Source of all values: a machine-learned model estimating the named method's output, not calculations or measurements. Some random noise has been added.

What does ML-predicted HSE06 give for the pair dissociation energy (energy needed to split the neutral pair into isolated neutral defects) of the Mg-on-Ge substitution adjacent to one Ru atom in place of a host Ge atom in Ge? about 0.8 eV.
The ML-predicted HSE06 data give the neutral-pair binding energy for the Mg_Si substitutional defect and a substitutional Sc atom on neighbouring sites in silicon as about 1.9 eV.
In the ML-predicted HSE06 description of a complex of an interstitial Hf atom and an extra Zr atom between lattice sites at nearest-neighbour separation in SiGe, the pair stabilization energy (energy saved by combining two neutral defects into a neutral complex) is 1.46 eV.
Using ML-predicted HSE06, we find that the binding energy for a single S atom replacing Si and Ru substituting for Si in adjacent positions in the Si lattice (remark: all defects neutral) is 2.0 eV.
Method: ML-predicted HSE06; property: trap binding energy (last interstitial only, all species neutral, positive if trapped); structure: Si containing one Cu atom in an interstitial position attached to the vacancy-dopant cluster TeV; value: 3.3 eV.
